These calculated values have been blurred a little, so none is exact

approximate HSE06 gives a complex of a N_O substitution and a Li_i interstitial in α-quartz SiO2 a binding energy of the +1 complex of 0.1 eV.

approximate HSE06 predicts that a Hf atom occupying an Y site next to a missing Y atom in cubic Y2O3 [Ia-3] (remark: the host may rearrange around Hf_Y–v_Y(+1)) has a pair binding energy (Hf_Y(+1) + v_Y(0) → Hf_Y–v_Y(+1)) of 0.54 eV.

approximate HSE06 predicts that Ar_i in charge state 0 in BN [P63/mmc] (hexagonal) has a rate-limiting migration barrier (within the (0 0 1) plane) of 0.06 eV.

approximate HSE06 gives zinc at a gallium site beside aluminum substituting for gallium in beta-Ga2O3 a binding energy (positive if they attract) (between neutral defects) of 0.4 eV.